{"compound": "Ag2BeSiSe4", "space_group": "No. 82", "method": "ML-r2SCAN+rVV10 and r2SCAN", "C13 [GPa]": 55}
{"compound": "ScN6Pb", "space_group": "No. 123", "method": "ML-DFT-r2SCAN", "C13 [GPa]": 26}
{"compound": "Sc2Ni3Zn", "space_group": "No. 194", "method": "ML-DFT-r2SCAN", "C13 [GPa]": 87}
{"compound": "Ac9Cu3CN3O11", "space_group": "No. 160", "method": "ML-DFT-r2SCAN", "C13 [GPa]": 75}
{"compound": "SrAg6O4", "space_group": "No. 52", "method": "ML-DFT-r2SCAN", "C13 [GPa]": 65}
{"compound": "Pd8Ga", "space_group": "No. 139", "method": "ML-DFT-r2SCAN", "C13 [GPa]": 172}
{"compound": "Ti2Ir3Zn2", "space_group": "No. 166", "method": "ML-DFT-r2SCAN", "C13 [GPa]": 125}
{"compound": "SrPd2Sn", "space_group": "No. 166", "method": "ML-DFT-r2SCAN", "C13 [GPa]": 26}